Estimates from a network trained on simulations for real and hypothetical materials.

Os3Sr on amorphous HfO2 by ML-DFT (r2SCAN) (remark: a learned potential made the glass; this method failed a lab check) => effective work function 3.36 eV
interface between crystalline WLuN<sub>2</sub> and a-Al<sub>2</sub>O<sub>3</sub> by ML-DFT (r2SCAN) (remark: a learned potential made the glass; this method failed a lab check) => effective work function 4.33 eV
interface between crystalline Mo<sub>3</sub>ScN<sub>4</sub> and a-HfO<sub>2</sub>, interfacial oxygen 4.5 nm⁻² by ML-DFT (r2SCAN) (remark: a learned potential made the glass; this method failed a lab check) => effective work function 4.96 eV
interface between Lu<sub>3</sub>In and a-HfO<sub>2</sub> by ML-DFT (r2SCAN) (remark: a learned potential made the glass; this method failed a lab check) => effective work function 3.30 eV
interface between ReCo and a-ZrO<sub>2</sub> by ML-DFT (r2SCAN) (remark: a learned potential made the glass; this method failed a lab check) => effective work function 4.38 eV
interface between Ta<sub>3</sub>Be and a-Al<sub>2</sub>O<sub>3</sub> by ML-DFT (r2SCAN) (remark: a learned potential made the glass; this method failed a lab check) => effective work function 3.89 eV
TlW on amorphous SiO2 by ML-DFT (r2SCAN) (remark: a learned potential made the glass; this method failed a lab check) => effective work function 3.84 eV
interface between crystalline TaRh and a-HfO<sub>2</sub> by ML-DFT (r2SCAN) (remark: a learned potential made the glass; this method failed a lab check) => effective work function 4.05 eV
crystalline Mo3VC4 on amorphous HfSiO4 by ML-DFT (r2SCAN) (remark: a learned potential made the glass; this method failed a lab check) => effective work function 4.64 eV
crystalline CuRh on amorphous ZrO2 by ML-DFT (r2SCAN) (remark: a learned potential made the glass; this method failed a lab check) => effective work function 4.70 eV
interface between Co<sub>3</sub>Nb and a-HfO<sub>2</sub> by ML-DFT (r2SCAN) (remark: a learned potential made the glass; this method failed a lab check) => effective work function 4.08 eV
interface between crystalline V<sub>3</sub>WN<sub>4</sub> and a-Al<sub>2</sub>O<sub>3</sub>, interfacial oxygen 7 nm⁻² by ML-DFT (r2SCAN) (remark: a learned potential made the glass; this method failed a lab check) => effective work function 6.06 eV
interface between largely disordered ReHf and a-Al<sub>2</sub>O<sub>3</sub> by ML-DFT (r2SCAN) (remark: a learned potential made the glass; this method failed a lab check) => effective work function 3.70 eV
interface between Zn<sub>3</sub>Hf and a-Al<sub>2</sub>O<sub>3</sub> by ML-DFT (r2SCAN) (remark: a learned potential made the glass; this method failed a lab check) => effective work function 3.79 eV
Sr3Sc on amorphous ZrO2 by ML-DFT (r2SCAN) (remark: a learned potential made the glass; this method failed a lab check) => effective work function 3.54 eV
Ti3Ta on amorphous HfSiO4 with 4.5 O/nm² between them by ML-DFT (r2SCAN) (remark: a learned potential made the glass; this method failed a lab check) => effective work function 4.07 eV
crystalline Mo3YN4 on amorphous HfO2 by ML-DFT (r2SCAN) (remark: a learned potential made the glass; this method failed a lab check) => effective work function 3.67 eV
crystalline Mo3Mg on amorphous Al2O3 with 4.5 O/nm² between them by ML-DFT (r2SCAN) (remark: a learned potential made the glass; this method failed a lab check) => effective work function 4.08 eV
interface between crystalline TiAlN<sub>2</sub> and a-Al<sub>2</sub>O<sub>3</sub>, interfacial oxygen 4.5 nm⁻² by ML-DFT (r2SCAN) (remark: a learned potential made the glass; this method failed a lab check) => effective work function 5.18 eV
interface between crystalline IrTa and a-HfO<sub>2</sub>, interfacial oxygen 7 nm⁻² by ML-DFT (r2SCAN) (remark: a learned potential made the glass; this method failed a lab check) => effective work function 4.73 eV
interface between largely disordered RhV and a-ZrO<sub>2</sub> by ML-DFT (r2SCAN) (remark: a learned potential made the glass; this method failed a lab check) => effective work function 4.04 eV
interface between crystalline Mo<sub>3</sub>Be and a-ZrO<sub>2</sub> by ML-DFT (r2SCAN) (remark: a learned potential made the glass; this method failed a lab check) => effective work function 3.93 eV
Rh3Sn on amorphous ZrO2 by ML-DFT (r2SCAN) (remark: a learned potential made the glass; this method failed a lab check) => effective work function 4.55 eV
interface between crystalline AuPt and a-HfO<sub>2</sub>, interfacial oxygen 7 nm⁻² by ML-DFT (r2SCAN) (remark: a learned potential made the glass; this method failed a lab check) => effective work function 6.44 eV
interface between crystalline C<sub>3</sub>Nb and a-HfO<sub>2</sub> by ML-DFT (r2SCAN) (remark: a learned potential made the glass; this method failed a lab check) => effective work function 4.40 eV
interface between BiTa and a-ZrO<sub>2</sub>, interfacial oxygen 2 nm⁻² by ML-DFT (r2SCAN) (remark: a learned potential made the glass; this method failed a lab check) => effective work function 4.18 eV
interface between Mo<sub>3</sub>Tc and a-HfO<sub>2</sub> by ML-DFT (r2SCAN) (remark: a learned potential made the glass; this method failed a lab check) => effective work function 3.88 eV
AuHf on amorphous Al2O3 by ML-DFT (r2SCAN) (remark: a learned potential made the glass; this method failed a lab check) => effective work function 3.83 eV
interface between crystalline Ti<sub>3</sub>MoC<sub>4</sub> and a-Al<sub>2</sub>O<sub>3</sub> by ML-DFT (r2SCAN) (remark: a learned potential made the glass; this method failed a lab check) => effective work function 4.16 eV
interface between HfPb and a-ZrO<sub>2</sub> by ML-DFT (r2SCAN) (remark: a learned potential made the glass; this method failed a lab check) => effective work function 3.70 eV
interface between crystalline Mo<sub>3</sub>ZrN<sub>4</sub> and a-Al<sub>2</sub>O<sub>3</sub> by ML-DFT (r2SCAN) (remark: a learned potential made the glass; this method failed a lab check) => effective work function 3.43 eV
Mo3Tl on amorphous Al2O3 by ML-DFT (r2SCAN) (remark: a learned potential made the glass; this method failed a lab check) => effective work function 4.06 eV